Estimates for ideal, clean interfaces

| formula | theory | remark | ideal work of separation [J/m2] |
|---|---|---|---|
| film of cubic Co(110) on cubic CuAu$_{3}$(111) | estimated r2SCAN+rVV10 | - | 3.33 |
| film of tetragonal AgGaS$_{2}$(101) on cubic PbTiO$_{3}$(110) | estimated r2SCAN+rVV10 | - | 0.89 |
| Hf(0001) bonded to C49-type TiSi$_{2}$(001) | estimated r2SCAN+rVV10 | this method has passed no lab check, and failed one on pairs that react | 4.07 |
| film of tetragonal TaP(103) on tetragonal SrZnF$_{4}$(112) | estimated r2SCAN+rVV10 | this method failed a lab check: work of separation | 0.82 |
| film of orthorhombic Ag$_{3}$Sn(001) on hexagonal Ru(10$\bar{1}$1) | estimated r2SCAN+rVV10 | - | 3.3 |
| film of monoclinic CoGe(001) on tetragonal MnPt(001) | estimated r2SCAN+rVV10 | - | 4.2 |
| film of rhombohedral Al$_{2}$O$_{3}$(0001) on hexagonal SrIn$_{2}$P$_{2}$(0001) | estimated r2SCAN+rVV10 | - | 1.02 |
| Tl(0001) bonded to TaN-terminated Ta$_{2}$N($\bar{1}$2$\bar{1}$1) | estimated r2SCAN+rVV10 | this method has passed no lab check, and failed one on pairs that react | 1.67 |
| rhombohedral LiCoO2(10-14)/cubic Co3O4(100) | estimated r2SCAN+rVV10 | - | 2.16 |
| film of orthorhombic IrGe(001) on rhombohedral B$_{6}$O(01$\bar{1}$2) | estimated r2SCAN+rVV10 | this method failed a lab check: work of separation | 3.03 |
| Pm-3m ZrIr3(111) on Fm-3m Rb2O(111) | estimated r2SCAN+rVV10 | this method failed a lab check: work of separation | 0.65 |
| Fm-3m LaS(100) on P63/mcm Hf5Ge3(10-10) | estimated r2SCAN+rVV10 | - | 2.02 |
| I4/mmm Na4OI2(001) on R-3m BaNiF6(10-10) | estimated r2SCAN+rVV10 | - | 0.46 |
| film of cubic ScAl$_{3}$(100) on monoclinic MoO$_{2}$(010) | estimated r2SCAN+rVV10 | - | 2.58 |
| film of tetragonal PtS(100) on rhombohedral Sr$_{2}$NI(0001) | estimated r2SCAN+rVV10 | - | 0.51 |
| RuAl(110) bonded to Ta$_{2}$C(01$\bar{1}$1) | estimated r2SCAN+rVV10 | this method has passed no lab check, and failed one on pairs that react | 4.34 |
| Fm-3m PbS(100) on P-3m1 Ba3MgNb2O9(01-11) | estimated r2SCAN+rVV10 | - | 1.31 |
| film of cubic Li(110) on trigonal Ba$_{3}$MgNb$_{2}$O$_{9}$(01$\bar{1}$1) | estimated r2SCAN+rVV10 | this method failed a lab check: work of separation | 1.55 |
| film of cubic VRh$_{3}$(100) on cubic Ca$_{2}$Ta$_{2}$O$_{7}$(100) | estimated r2SCAN+rVV10 | this method failed a lab check: work of separation | 1.51 |
| film of hexagonal WC(10$\bar{1}$1) on orthorhombic BiTi$_{8}$O$_{7}$(010) | estimated r2SCAN+rVV10 | - | 3.87 |
| film of trigonal NiTe$_{2}$(0001) on cubic Rb$_{2}$TeCl$_{6}$(110) | estimated r2SCAN+rVV10 | this method failed a lab check: work of separation | 0.15 |
| film of cubic ThNiSn(100) on tetragonal FeF$_{2}$(110) | estimated r2SCAN+rVV10 | - | 1.48 |
| Fm-3m LaS(100) on Pnnm FeP2(101) | estimated r2SCAN+rVV10 | this method failed a lab check: work of separation | 2.54 |
| film of trigonal TiTe$_{2}$(0001) on cubic Ir$_{2}$P(110) | estimated r2SCAN+rVV10 | - | 1.13 |
| film of trigonal Ta$_{2}$N(0001) on hexagonal Ti(10$\bar{1}$0) | estimated r2SCAN+rVV10 | - | 5.06 |
| film of hexagonal Ru$_{2}$B$_{3}$(10$\bar{1}$2) on tetragonal CuAu(101) | estimated r2SCAN+rVV10 | - | 3.28 |
| Fm-3m Ca(111) on I-42d CuInSe2(101) | estimated r2SCAN+rVV10 | this method failed a lab check: work of separation | 1.97 |
| film of hexagonal Ti$_{2}$InN(0001) on orthorhombic TlI(001) | estimated r2SCAN+rVV10 | this method failed a lab check: work of separation | 1.44 |
| film of trigonal TiTe$_{2}$(0001) on hexagonal C(0001) | estimated r2SCAN+rVV10 | - | 0.34 |
| film of orthorhombic ZrPtGe(100) on orthorhombic Cu$_{2}$CdSiS$_{4}$(010) | estimated r2SCAN+rVV10 | this method failed a lab check: work of separation | 1.84 |
| film of TiO$_{2}$(110) (P4$_{2}$/mnm) on rhombohedral CuRhO$_{2}$(10$\bar{1}$4) | estimated r2SCAN+rVV10 | - | 2.58 |
| film of hexagonal Yb$_{3}$Si$_{5}$(10$\bar{1}$1) on cubic Ni(100) | estimated r2SCAN+rVV10 | - | 3.76 |